| Crystal | Method | Remark | ΔEf [eV atom⁻¹] |
|---|---|---|---|
| Se₂₅Ga₁₄Te₆₁ glass | ML-r2SCAN+D3 | a learned potential made the glass | -0.09 |
| Ge₁₃Te₈₇ glass | ML-r2SCAN+D3 | a learned potential made the glass | 0.10 |
| Al₉Sb₁₆Se₅₀Te₂₅ glass | ML-r2SCAN+D3 | a learned potential made the glass | -0.19 |
| 41.2La₂O₃–31.9SiO₂–13.4Y₂O₃–13.4Al₂O₃ glass (mol%) | ML-r2SCAN | a learned potential made the glass | -3.47 |
| Al₃₀Ga₇₀ glass | ML-r2SCAN+D3 | a learned potential made the glass | -0.88 |
| As₅₅Te₃₄Se₁₁ glass | ML-r2SCAN+D3 | a learned potential made the glass | 0.11 |
| As₁₂Sb₇S₈₁ glass | ML-r2SCAN+D3 | a learned potential made the glass | 0.01 |
| As₂₂Ge₅S₇₃ glass | ML-r2SCAN+D3 | a learned potential made the glass | -0.05 |
| Sb₂₈Ga₁₅S₅₇ glass | ML-r2SCAN+D3 | a learned potential made the glass | -0.36 |
| 32.5Y₂O₃–51.7SiO₂–15.9TiO₂ glass (mol%) | ML-r2SCAN | a learned potential made the glass | -3.39 |
| As₁₈Te₃₆Se₄₆ glass | ML-r2SCAN+D3 | a learned potential made the glass | 0.05 |
| Ge₀.₈₈Y₀.₁₂O₁.₁₈₁N₀.₅₀₆ glass | ML-r2SCAN | a learned potential made the glass | -1.75 |